BaCa<sub>7</sub>Mn<sub>15</sub>CdP<sub>16</sub>(20-1) (Cm) was studied in ML-r2SCAN, where its surface energy σ equals 0.8 J m⁻².
ScCo<sub>2</sub>Ni<sub>2</sub>InSb<sub>2</sub>(113) (P-4m2) was studied in ML-r2SCAN, where its workfunction equals 4.2 eV.
Ba<sub>3</sub>GaHO<sub>4</sub> (I4/mcm) (at 300 K) was studied in ML-r2SCAN, where its k<sub>L</sub> (no isotope scattering) equals 1.6 W/m-K.
Within ML-r2SCAN, Sr<sub>12</sub>Al<sub>14</sub>O<sub>33</sub>(100) (P4/nbm) is found to have a surface energy σ of 1.3 J m⁻².
Within ML-HSE06, a-MgO–Al<sub>2</sub>O<sub>3</sub>–TiO<sub>2</sub>–SiO<sub>2</sub> (54.1 mol% MgO, 17.6 mol% Al<sub>2</sub>O<sub>3</sub>, 14.1 mol% TiO<sub>2</sub>, 14.1 mol% SiO<sub>2</sub>) (remark: a learned potential made the glass) is found to have a predicted band gap (tail states included) of 4.7 eV.
NbV<sub>3</sub>Zn<sub>3</sub>Mo<sub>5</sub> (I4/mcm) was studied in ML-r2SCAN, where its plasma energy ħω_p equals 2.9 eV.
Within ML-r2SCAN, Zn<sub>2</sub>SnGeN<sub>4</sub>(010) (Pmn2<sub>1</sub>) is found to have a surface energy σ of 1.1 J m⁻².
Within ML-r2SCAN, Tl2Ti(IO3)6 (R-3) is found to have a CBM effective mass of 4 m0.
Within ML-r2SCAN+rVV10 with HSE06 band edges, Tl(0001) on LiTaO3(10−10) (lithium niobate structure) is found to have an E<sub>c</sub> − E<sub>F</sub> at the interface of 1.1 eV.
Mg<sub>3</sub>Mo<sub>2</sub>O<sub>8</sub>F<sub>2</sub>(20-25) (R-3m) was studied in ML-r2SCAN+rVV10, where its surface energy σ equals 0.7 J m⁻².
Within ML-r2SCAN, a neutral vacancy on the Se sublattice in Ti<sub>2</sub>CrGa<sub>2</sub>Se<sub>8</sub> (P4/mmm) (Se-rich) is found to have a formation energy E<sub>f</sub> of 1.8 eV.
amorphous Ge28Ga14S58 was studied in an ML model of a learned potential, where its dens. equals 3.3 g/cm^3.
Within ML-r2SCAN, a crystalline MoC gate on Al<sub>2</sub>O<sub>3</sub>, with 4.5 interfacial O atoms per nm² (remark: a learned potential made the glass) is found to have an unrelaxed work of separation of 2.2 J m⁻².
Be solute in Ir at 850 K was studied in ML-r2SCAN, where its Gibbs free energy of grain boundary segregation equals -0.7 eV.
InAs0.6875P0.3125/In0.375Al0.625As0.75Sb0.25 on GaAs(110) was studied in ML-HSE06 + SOC (remark: this method failed a lab check), where its band offset VBM(first layer) − VBM(second layer) equals -0.1 eV.
Within ML-r2SCAN, U<sub>2</sub>Al<sub>3</sub>Si(01-12) (R-3m) is found to have a workfunction of 3.6 eV.